These calculated values have been blurred a little, so none is exact

With approximate HSE06, we obtain for a complex of a Pt_Si substitution and S on the Si site in silicon a binding energy evaluated at the conduction band's bottom of 2.07 eV.
With approximate HSE06, we obtain for Zn occupying one Cu site directly beside the Mg_Cu substitutional defect in cuprite (Cu2O) (remark: the host may rearrange around Mg_Cu–Zn_Cu(+1); the host may rearrange around Mg_Cu–Zn_Cu(0)) a transition level above valence band (+1/0) of 0.86 eV.
With approximate HSE06, we obtain for substitutional Si on the Ge sublattice paired with a H interstitial in rutile GeO2 a Fermi-level-dependent binding energy at mid-gap of 0.1 eV.
Calculations on aluminum in place of one zirconium atom paired with a tantalum atom occupying a hafnium site in HfZrO4 (space group Pc) (an ordered alloy) with approximate HSE06 yield a +1/0 transition level relative to the CBM (downward) of 4.91 eV.
Calculations on Y migration by the vacancy mechanism in BN (space group F-43m) (zinc-blende, on B's site, paired with a vacancy of B, charge -3) with approximate r2SCAN yield a migration barrier (in all three dimensions) of 4.51 eV.
Calculations on the In vacancy in CuAu-I ordered InGaAs2 (an ordered alloy) with approximate HSE06 (remark: v_In can rearrange into a lower defect) yield a position of the -1/-2 level above the VBM of 0.69 eV.
Calculations on a missing O atom beside Ba at a Hf site in monoclinic HfO2 with approximate HSE06 (remark: the host may rearrange around Ba_Hf(0)) yield a neutral-state association energy of 7.32 eV.
Calculations on an interstitial F atom in the first coordination shell of the H interstitial in monoclinic ZrO2 with approximate HSE06 (remark: F_i–H_i can rearrange into a lower defect; F_i can rearrange into a lower defect) yield a stabilization energy of the pair in F_i(-1) + H_i(-1) → F_i–H_i(-2) of 0.59 eV.
Calculations on a Cl_O substitution paired with substitutional nitrogen on the oxygen sublattice in alpha-Al2O3 (space group R-3c) with approximate HSE06 (remark: Cl_O–N_O(+4) may not be converged; the host may rearrange around Cl_O–N_O(+4)) yield a +4/+2 thermodynamic level below the CBM of 7.32 eV.
Calculations on interstitially diffusing H in charge state +1 in orthorhombic Si2N2O with approximate r2SCAN yield a migration barrier (along [0 0 1]) of 1.44 eV.
Calculations on F on O's site next to a vacancy of O in rutile SnO2 with approximate HSE06 yield a binding energy for all-neutral constituents of 0.48 eV.
Calculations on migration of interstitial titanium in ZnS (space group F-43m) (zinc-blende, charge +2, unpaired electrons: 2) with approximate HSE06 yield a migration barrier (in all three dimensions) of 1.39 eV.
Calculations on mobile interstitial Pt, q = +2 in tetragonal SrTiO3 with approximate r2SCAN yield a hopping barrier for long-range diffusion (in all three dimensions) of 4.11 eV.
With approximate HSE06, we obtain for O at a site normally held by N immediately neighbouring Fe occupying one Ga site in wurtzite GaN a thermodynamic charge transition level (+1/0) from the valence band of 1.45 eV.
Calculations on the Si_Al-Y_Al pair in wurtzite AlN with approximate HSE06 yield a binding energy (positive if they attract) (Si_Al(+1) + Y_Al(0) → Si_Al–Y_Al(+1)) of 0.1 eV.
With approximate HSE06, we obtain for the Ti_Si substitutional defect and a vacant Si site side by side in 4H-SiC (remark: Ti_Si–v_Si can rearrange into a lower defect; v_Si can rearrange into a lower defect) a defect-pair binding energy for Ti_Si(0) + v_Si(-3) → Ti_Si–v_Si(-3) of 0.51 eV.